A fitted model's guesses for real and hypothetical materials

At the ML-r2SCAN+rVV10 level, Te67Ge21Si12 glass (remark: a learned potential made the glass) shows a formation energy per atom of 0.05 eV/atom.